Machine-learning estimates, not calculations

| compound | method | remark | work of separation [J/m²] |
|---|---|---|---|
| hexagonal PtSn(10-11)/cubic AlP(110) | surrogate r2SCAN+rVV10 | this method failed a lab check: work of separation | 1.65 |